Surrogate-model predictions

formula; space group; case; theory; remark; result
β-Ga2O3; -; complex of a C_O substitution and a Mo_Ga substitution; ML-HSE06; shallow levels aren't counted; energy of the +2/+1 transition above the valence band top 2.09 eV
hexagonal lanthanum oxide; P-3m1; defect pair of the vanadium interstitial and a substitutional Zn impurity at the La site; ML-predicted DFT-HSE06; shallow levels aren't counted; transition level (2+/4+) above E_v 1.28 eV
alpha-Al2O3; R-3c; C at an interstitial site immediately neighbouring Ca occupying one Al site; ML-estimated HSE06; shallow levels aren't counted; thermodynamic +1/0 level above the valence band 2.92 eV
monoclinic ZrO2; P21/c; W on the Zr sublattice and one Sc atom in place of a host Zr atom on neighbouring sites; ML-HSE06; shallow levels aren't counted; (-1/-2) level measured from the valence band maximum 5 eV
h-BN; P63/mmc; Ge on B's site next to Mn on B's site; ML-predicted HSE06; shallow levels aren't counted; transition level above valence band (+1/0) 2.08 eV
rutile SnO2; -; complex of F on the O site and a C interstitial; ML-predicted HSE06; shallow levels aren't counted; position of the +3/+1 level above the VBM 2.06 eV
4H-SiC; -; Cl on C's site next to F on C's site; surrogate HSE06; shallow levels aren't counted; transition level above valence band (0/-1) 2.91 eV
zinc-blende ZnS; -; nearest-neighbor pair of a Ni interstitial and Ag at a Zn site; ML-HSE06; shallow levels aren't counted; E(0/-1) − E_VBM 1.92 eV